Estimated by a model fitted to DFT

compound; method; work of separation W_sep [J/m²]
P6/mmm SrPd5(10-10) on Pm-3m TmMg(100); ML-estimated r²SCAN+rVV10; 4.33